Predictions of a model fitted to DFT for materials that may not exist

Calculations on AgS7Sc3Sn (space group P6_3/m) with ML-r2SCAN and r2SCAN+rVV10 yield a wavenumber of the highest-lying longitudinal polar phonon of 393 cm-1.

Calculations on NPr3S3 (space group Pnma) with ML-r2SCAN shifted to the HSE06 gap yield a long-wavelength refractive-index anisotropy of 0.03.

Calculations on CaSn2Y2 (space group P-6) with ML-r2SCAN yield a C12 of 33 GPa.

Calculations on BiRu2 (space group P4/nmm) with ML-r2SCAN yield an unscreened Drude ħω_p of 4.1 eV.

With ML-r2SCAN shifted to the HSE06 gap, we obtain for CaF12Nb2 (space group P1) a long-wavelength refractive index of 1.52.

Calculations on Co2TiV (space group Fm-3m) with ML-r2SCAN yield a transverse sound velocity of 3.6 km/s.

Calculations on CrMnNi2 (space group Pmmm) with ML-r2SCAN yield a volume of 12 Å³/atom.

Calculations on Ge2Sc6SiTe3 (space group C2/m) with ML-r2SCAN+rVV10 yield a ratio of bulk modulus to shear modulus of 1.6.

Calculations on Ce3Fe3Sn2Zn (space group Amm2) with ML-r2SCAN yield an estimated E_g^SOC of 0.0 eV.

Calculations on Al5Ni2Sr (space group Immm) with ML-r2SCAN yield a minimum plasma energy ħω_p of 4.1 eV.

Calculations on C2Hf3NRhSbTa (space group P4/nmm) with ML-r2SCAN yield a ρ_calc of 13 g/cm³.

With ML-r2SCAN, we obtain for Ge2N3SiTa12 (space group P-1) a Poisson's ratio σ of 0.30.

Calculations on Si on N's site in Zr3WN6 (space group Ia-3) with ML-r2SCAN with HSE06 band edges (remark: further charges may be stable) yield an E_CBM - E(0/1−) of 0.2 eV.

With ML-r2SCAN, we obtain for Al7Ba6CaEu35Mg28 (space group C2) an unscreened plasma energy (minimum over polarisation directions) of 1.0 eV.

Calculations on Cr4PtTa5 (space group P4/mmm) with ML-r2SCAN yield a ρλ product along the best axis of 11 ×10⁻¹⁶ Ω m².

Calculations on CrH2HfO10P2V (space group P-1) with ML-r2SCAN+U yield a CB1–CB2 separation within the CBM spin channel of 0.1 eV.

With ML-r2SCAN+rVV10 shifted to the HSE06 gap, we obtain for Br10Ca3Rb4 (space group I4/mmm) an estimated E_onset − E_g of 0.17 eV.

Calculations on FNbO3Zn (space group C2/m) (absolute temperature 300 K) with ML-r2SCAN+rVV10 yield a phonon frequency below which 90% of the heat is carried of 267 cm-1.

With ML-r2SCAN, we obtain for NpO8Pb2Te (space group P312) a polaron-renormalised hole mass of 9 m_0.

With ML-r2SCAN+rVV10, we obtain for Bi2Ca3Sn9 (space group Cmcm) an energy of cohesion of 3.4 eV per atom.

Calculations on O13P2Se3Sr2 (space group R3) with ML-r2SCAN yield a hole DOS mass m_dh of 10 m_0.

With ML-r2SCAN, we obtain for LaMgPt (space group Pnma) a reflectance trough wavelength of 419 nm.

With ML-r2SCAN+rVV10, we obtain for Ag2AlGaSSe3 (space group Cm) a hydrostatic bulk modulus of 61 GPa.

With ML-r2SCAN, we obtain for the (100) facet of OPt2 (space group P2_1/m) a direction-averaged surface stress (tensile positive) of 2.1 N/m.